| compound | symmetry | case | functional | remark | result |
|---|---|---|---|---|---|
| Re | P63/mmc | dilute Co solute | ML-r²SCAN | - | dissolution energy from the elemental solute 0.26 eV |
| NbPd₃/GaAs(001) Schottky contact | - | - | ML-r2SCAN with HSE06 band edges | this method failed a lab check | n-type Schottky barrier 0.63 eV |
| FrGe₂Cl₅ (2 1 1) surface | Ima2, #46 | - | ML-r2SCAN+rVV10 | - | surface formation energy 0.17 J/m^2 |
| AlₓGa₁₋ₓSb (x = 0.75)/MgSe₁₋ₓTeₓ (x = 0.375) heterojunction (substrate: GaSb(001)) | - | - | ML-HSE06 + spin-orbit coupling | this method failed a lab check | conduction band lineup (MgSe₀.₆₂₅Te₀.₃₇₅ measured from Al₀.₇₅Ga₀.₂₅Sb) -0.17 eV |
| Ti₂O (1 0 0) surface | I4/m, #87 | - | ML-r²SCAN | - | r2SCAN Ead(NH₃) -1.30 eV |
| P6₃mc ZnO(0001)A on F4̄3m CdTe(110) | - | - | ML-r2SCAN+rVV10 | this method failed a lab check | interfacial work of separation 0.97 J/m^2 |
| largely disordered Ta₃Sr on top of ZrO₂, interfacial oxygen 4.5 nm⁻² | - | - | ML-r²SCAN | a learned potential made the glass; this method failed a lab check | effective gate work function φm,eff 3.49 eV |
| Sr₂Ca₆Cu₉Ge₂₀Au₃ | Pmc2₁, #26 | - | ML-r²SCAN | - | predicted band-gap energy 0.00 eV |